Al1 Pd5 Zr2 (Pbam) / ML-DFT-r2SCAN / σ_abs/V for a small spherical nanoparticle in water at λ = 700–1350 nm: 5.00 μm²/μm³